# Predictions of a model fitted to DFT for possibly hypothetical materials (not simulated directly)

We ran ML-r2SCAN with HSE06 band edges on Li$_{\mathrm{Be}}$ in Be$_2$Si$_2$AsP$_3$ (C2) (defect formation energy minimized over growth conditions) (remark: further charges may be stable) and found that its defect formation energy E^f for a mid-gap Fermi level is 1.1 eV. We ran ML-r2SCAN with HSE06 band edges on Sb$_{\mathrm{Cd}}$ in Mg$_2$CdAs$_2$ (P6$_3$mc) (defect formation energy minimized over growth conditions) (remark: further charges may be stable) and found that its defect formation energy E^f for a mid-gap Fermi level is 1.0 eV. We ran ML-r2SCAN with HSE06 band edges on La$_{\mathrm{Ca}}$ in Ca$_6$GaN$_5$ (P6$_3$/mcm) (defect formation energy minimized over growth conditions) (remark: further charges may be stable) and found that its defect formation energy E^f for a mid-gap Fermi level is -0.6 eV. When F on O's site in YP5O14 (C2/c) (in the growth that favours it most) is calculated with ML-r2SCAN with HSE06 band edges (remark: further charges may be stable), the defect formation energy E^f for a mid-gap Fermi level is 0.9 eV. We ran an ML model of the study of a defect (r2SCAN, against HSE06's band edges, with one trapped carrier's self-interaction removed) on interstitial H in RbTaP2O6(P2O7) (P212121) (remark: further charges may be stable) and found that its ΔH$_f$ of the defect at E$_F$ = E$_{VBM}$ + E$_g$/2 in its most favorable growth limit is 0.0 eV. When Th$_{\mathrm{Hg}}$ in HgCdTe$_2$ (Pna2$_1$) (defect formation energy minimized over growth conditions) is calculated with ML-r2SCAN+rVV10 with HSE06 band edges (remark: further charges may be stable), the defect formation energy E^f for a mid-gap Fermi level is 1.5 eV. We ran an ML model of the study of a defect (r2SCAN, against HSE06's band edges) on S$_{\mathrm{i}}$ in Mg$_2$AsN$_3$ (Cmc2$_1$) (remark: further charges may be stable) and found that its ΔH$_f$ of the defect at E$_F$ = E$_{VBM}$ + E$_g$/2 in its most favorable growth limit is 5.7 eV. We ran an ML model of the study of a defect (r2SCAN, against HSE06's band edges) on interstitial H in Ca2MgMnSe4 (P2/m) (remark: further charges may be stable) and found that its ΔH$_f$ of the defect at E$_F$ = E$_{VBM}$ + E$_g$/2 in its most favorable growth limit is 2.0 eV. When H$_{\mathrm{i}}$ in SiSeS (P2$_1$/c) is calculated with an ML model of the study of a defect (r2SCAN+rVV10, against HSE06's band edges) (remark: further charges may be stable), the ΔH$_f$ of the defect at E$_F$ = E$_{VBM}$ + E$_g$/2 in its most favorable growth limit is 1.8 eV. We ran ML-r2SCAN with HSE06 band edges on O on Se's site in HgRh2Se4 (Fd-3m) (in the growth that favours it most) (remark: further charges may be stable) and found that its defect formation energy E^f for a mid-gap Fermi level is 1.2 eV. When Si$_{\mathrm{O}}$ in Mg$_2$Ge$_3$O$_8$ (C2/m) (defect formation energy minimized over growth conditions) is calculated with ML-r2SCAN with HSE06 band edges (remark: further charges may be stable), the defect formation energy E^f for a mid-gap Fermi level is 5.2 eV. We ran ML-r2SCAN with HSE06 band edges on S on As's site in CuGa2AsS2 (I-4m2) (in the growth that favours it most) (remark: further charges may be stable) and found that its defect formation energy E^f for a mid-gap Fermi level is 0.2 eV. When N$_{\mathrm{O}}$ in Ba$_7$Zr(BO$_3$)$_6$ (R$\bar{3}$) (defect formation energy minimized over growth conditions) is calculated with ML-r2SCAN with HSE06 band edges (remark: further charges may be stable), the defect formation energy E^f for a mid-gap Fermi level is 1.6 eV. We ran ML-r2SCAN with HSE06 band edges on As$_{\mathrm{O}}$ in Y$_6$TeO$_{12}$ (R$\bar{3}$) (defect formation energy minimized over growth conditions) (remark: further charges may be stable) and found that its defect formation energy E^f for a mid-gap Fermi level is 5.8 eV. When Li$_{\mathrm{Cd}}$ in Ag$_2$CdGeTe$_3$Se (Cm) (defect formation energy minimized over growth conditions) is calculated with ML-r2SCAN+rVV10 with HSE06 band edges (remark: further charges may be stable), the defect formation energy E^f for a mid-gap Fermi level is 0.2 eV. When I$_{\mathrm{Se}}$ in RbBSe$_3$ (P2$_1$/c) (defect formation energy minimized over growth conditions) is calculated with ML-r2SCAN+rVV10 with HSE06 band edges (remark: further charges may be stable), the defect formation energy E^f for a mid-gap Fermi level is 1.8 eV.